Q: What does ML-r2SCAN+U shifted to the HSE06 gap give for Nb4CaSr3Ge4O20 in C2/m?
A: The long-wavelength index of refraction is 2.3.

Q: What does ML-r2SCAN+rVV10 shifted to the HSE06 gap give for Nb3TeI4Cl3 in P3m1?
A: The long-wavelength index of refraction is 2.7.

Q: What does ML-r2SCAN shifted to the HSE06 gap give for CsLaCdS3 in Cmcm?
A: The long-wavelength index of refraction is 2.1.

Task: estimate the ML-r2SCAN+U+rVV10 shifted to the HSE06 gap result for RbKFe2Br8 in P-1.
Answer: long-wavelength index of refraction 1.8

Task: estimate the ML-r2SCAN+rVV10 shifted to the HSE06 gap result for CoBe2TiCs4Se7 in I222.
Answer: long-wavelength index of refraction 2.1

Task: estimate the ML-r2SCAN+rVV10 shifted to the HSE06 gap result for C18H10Br2N2 in P21/c.
Answer: long-wavelength index of refraction 2.0

Q: What does ML-r2SCAN shifted to the HSE06 gap give for Bi3MnInSe7 in P63?
A: The long-wavelength index of refraction is 3.4.

Task: estimate the ML-r2SCAN shifted to the HSE06 gap result for K3AsO4 in P63.
Answer: long-wavelength index of refraction 1.57

Q: What does ML-r2SCAN+rVV10 shifted to the HSE06 gap give for C11H17NO9Zn in P-1?
A: The long-wavelength index of refraction is 1.7.

Task: estimate the ML-r2SCAN shifted to the HSE06 gap + SOC result for USrO4 in Pbcm.
Answer: long-wavelength index of refraction 2.0

Task: estimate the ML-r2SCAN+U shifted to the HSE06 gap result for Na3CoN6O12 in R-3.
Answer: long-wavelength index of refraction 1.8

Task: estimate the ML-r2SCAN shifted to the HSE06 gap result for Sc3Zn6Te4WO24 in C2/c.
Answer: long-wavelength index of refraction 2.3

Task: estimate the ML-r2SCAN shifted to the HSE06 gap result for GaTaO4 in Cmmm.
Answer: long-wavelength index of refraction 2.1

Q: What does ML-r2SCAN shifted to the HSE06 gap give for Li2SiSeS2 in Cmc21?
A: The long-wavelength index of refraction is 2.1.

Task: estimate the ML-r2SCAN+rVV10 shifted to the HSE06 gap result for CsSnIO6 in P312.
Answer: long-wavelength index of refraction 1.7

Q: What does ML-r2SCAN shifted to the HSE06 gap give for Re2Cu7Cr2O20 in C2/m?
A: The long-wavelength index of refraction is 2.3.

Task: estimate the ML-r2SCAN shifted to the HSE06 gap result for Bi2Ta2K10SO12 in P21.
Answer: long-wavelength index of refraction 1.8

Q: What does ML-r2SCAN+rVV10 shifted to the HSE06 gap give for C16H12BrNOS in P-1?
A: The long-wavelength index of refraction is 1.9.

Q: What does ML-r2SCAN+U shifted to the HSE06 gap give for WNiO4 in Pbcm?
A: The long-wavelength index of refraction is 2.3.

Task: estimate the ML-r2SCAN shifted to the HSE06 gap result for LiK3GeO4 in C2.
Answer: long-wavelength index of refraction 1.6

Q: What does ML-r2SCAN+rVV10 shifted to the HSE06 gap give for GdBrCl2 in Cm?
A: The long-wavelength index of refraction is 1.8.

Q: What does ML-r2SCAN+rVV10 shifted to the HSE06 gap give for Si10F6N6O3 in P-1?
A: The long-wavelength index of refraction is 1.8.

Task: estimate the ML-r2SCAN shifted to the HSE06 gap result for SrGe3S4 in Cmcm.
Answer: long-wavelength index of refraction 3.2

Q: What does ML-r2SCAN+rVV10 shifted to the HSE06 gap give for C12H14CuBi4O4 in Fdd2?
A: The long-wavelength index of refraction is 2.1.

Task: estimate the ML-r2SCAN+rVV10 shifted to the HSE06 gap result for TiK2TeSe2 in Cmcm.
Answer: long-wavelength index of refraction 2.6

Q: What does ML-r2SCAN shifted to the HSE06 gap give for CsTlCr2O8 in R-3?
A: The long-wavelength index of refraction is 2.0.

Task: estimate the ML-r2SCAN shifted to the HSE06 gap result for PuNbBiAsH2O10 in P21/c.
Answer: long-wavelength index of refraction 2.0

Q: What does ML-r2SCAN+U shifted to the HSE06 gap give for LaZn2TaO6 in R3?
A: The long-wavelength index of refraction is 2.1.

Q: What does ML-r2SCAN shifted to the HSE06 gap give for Ba3LiSbO6 in R-3c?
A: The long-wavelength index of refraction is 1.9.

Task: estimate the ML-r2SCAN+U shifted to the HSE06 gap result for Fe5OF11 in P1.
Answer: long-wavelength index of refraction 1.7

Q: What does ML-r2SCAN+rVV10 shifted to the HSE06 gap give for C10H10N12NiO2 in P21/c?
A: The long-wavelength index of refraction is 1.8.

Task: estimate the ML-r2SCAN+rVV10 shifted to the HSE06 gap result for PrCu3AtSeI3 in Pmmn.
Answer: long-wavelength index of refraction 2.5